# Properties predicted by machine learning (not simulated directly)

At the ML-r2SCAN level, the (130) surface of Ca2Au4Al3Si (P4/m) shows a work function of 3.90 eV.